Surrogate-model predictions

{"formula": "Cu(111) on TaN(10−10) (tungsten carbide structure)", "xc": "ML-predicted r²SCAN+rVV10", "remark": "this method has passed no lab check, and failed one on pairs that react", "reversible work per unit area to separate the interface into two free surfaces [J/m^2]": 1.9}
{"formula": "I41md NbP(103) on P63/mmc Mg(0001)", "xc": "ML-predicted r²SCAN+rVV10", "work per unit area to separate the interface into two free surfaces [J/m^2]": 1.8}
{"formula": "Fm-3m HfC(100) on R-3m RbLaSe2(10-14)", "xc": "ML-predicted r²SCAN+rVV10", "remark": "this method failed a lab check: work of separation", "work per unit area to separate the interface into two free surfaces [J/m^2]": 0.6}
{"formula": "Ti3AlN(111) on hexagonal MoS2(0001)", "xc": "ML-predicted r²SCAN+rVV10", "remark": "this method failed a lab check: work of separation", "work per unit area to separate the interface into two free surfaces [J/m^2]": 1.5}
{"formula": "MoSi2(001) on Ca4P2O(001)", "xc": "ML-predicted r²SCAN+rVV10", "remark": "this method failed a lab check: work of separation", "work per unit area to separate the interface into two free surfaces [J/m^2]": 1.2}
{"formula": "ZrRh3(110) on ZrW2(100)", "xc": "ML-predicted r²SCAN+rVV10", "work per unit area to separate the interface into two free surfaces [J/m^2]": 5.5}
{"formula": "Re(10-11) on YN(100)", "xc": "ML-predicted r²SCAN+rVV10", "remark": "this method failed a lab check: work of separation", "work per unit area to separate the interface into two free surfaces [J/m^2]": 2.4}
{"formula": "P63/mmc Hf3Al3C5(0001) on P6/mmm LaCu2(10-11)", "xc": "ML-predicted r²SCAN+rVV10", "work per unit area to separate the interface into two free surfaces [J/m^2]": 2.6}